Surrogate-model predictions

Q: What does ML-estimated r2SCAN+rVV10 give for a film of Si (110) on LaTaO$_4$ (001)?
A: The work of separation is 1.41 J/m².

Q: What does ML-estimated r2SCAN+rVV10 give for P42/mnm Ti2N(110) on P42/mnm CoF2(110) (remark: this method failed a lab check: work of separation)?
A: The work of separation is 2.59 J/m².

Task: estimate the ML-estimated r2SCAN+rVV10 result for a film of NbAs (001) on ZnV$_2$O$_6$ (201) (remark: this method failed a lab check: work of separation).
Answer: work of separation 3.24 J/m²

Q: What does ML-estimated r2SCAN+rVV10 give for P63/mmc V2GaC(0001) on Cmcm Ta3N5(001) (remark: this method failed a lab check: work of separation)?
A: The work of separation is 4.09 J/m².

Q: What does ML-estimated r2SCAN+rVV10 give for a film of NiAl (110) on Zr$_3$Te (101)?
A: The work of separation is 2.29 J/m².

Q: What does ML-estimated r2SCAN+rVV10 give for a film of Ag (100) on PrB$_6$ (111)?
A: The work of separation is 1.45 J/m².

Q: What does ML-estimated r2SCAN+rVV10 give for P-6m2 WN(0001) on I41md NbP(103)?
A: The work of separation is 4.56 J/m².

Task: estimate the ML-estimated r2SCAN+rVV10 result for a film of Ra (110) on Ni$_2$Ge (001).
Answer: work of separation 2.24 J/m²

Q: What does ML-estimated r2SCAN+rVV10 give for I4/mcm Hf2Ge(101) on I4/mmm Sm2O2Te(103) (remark: this method failed a lab check: work of separation)?
A: The work of separation is 1.57 J/m².

Task: estimate the ML-estimated r2SCAN+rVV10 result for Cmcm TaB(111) on Fd-3m C(111) (remark: this method failed a lab check: work of separation).
Answer: work of separation 5.65 J/m²

Task: estimate the ML-estimated r2SCAN+rVV10 result for a film of FeRh (111) on IrGe$_4$ (0001).
Answer: work of separation 3.34 J/m²

Task: estimate the ML-estimated r2SCAN+rVV10 result for a film of LuIr$_2$ (100) on FePt (001).
Answer: work of separation 4.79 J/m²

Q: What does ML-estimated r2SCAN+rVV10 give for a film of Ti$_3$Se$_4$ (10$\bar{1}$0) on BaMgF$_4$ (010) (remark: this method failed a lab check: work of separation)?
A: The work of separation is 0.75 J/m².

Task: estimate the ML-estimated r2SCAN+rVV10 result for P-3m1 Sb2Te(0001) on P42/mnm TaO2(100).
Answer: work of separation 0.26 J/m²

Q: What does ML-estimated r2SCAN+rVV10 give for a film of Ir$_2$Si (100) on Sr$_2$TiO$_4$ (001) (remark: this method failed a lab check: work of separation)?
A: The work of separation is 1.65 J/m².

Q: What does ML-estimated r2SCAN+rVV10 give for a film of ScAl$_3$ (100) on Ba$_2$ZnN$_2$ (001) (remark: this method failed a lab check: work of separation)?
A: The work of separation is 1.97 J/m².